Surrogate-model predictions for known or invented materials (not calculations)

ML-r2SCAN with HSE06 band edges run on trigonal Mg2SeS [P3m1, No. 156], substitutional Cl impurity at the S site (Cl_S) (remark: further charges may be stable) finished: charge-state transition level (+/0) referenced to the VBM = 3.71 eV
ML-HSE06 run on TiNp2O7 [Imma] finished: static dielectric constant = 31.5
ML-r²SCAN run on trigonal Sc15VC8 [P3m1, No. 156] finished: G = 38.3 GPa
ML-r²SCAN run on orthorhombic YFeTePRu (201) [Cmmm, No. 65] finished: electron work function = 3.92 eV
ML-r²SCAN run on tetragonal V4C5 [P4/mmm, No. 123] finished: estimated band gap Eg = 0.00 eV
ML-r²SCAN run on Mg32SiC15 [Im-3m], (110) surface finished: IP = 3.32 eV
ML-r²SCAN run on BAsO4 [I-4], (100) surface, from the bulk band edges finished: IP = 10.65 eV
ML-r2SCAN+rVV10 with HSE06 band edges run on P312 SrGeTeO6(11-20) on P212121 BaSiO3(001) finished: valence band step from BaSiO3 to SrGeTeO6 = -0.51 eV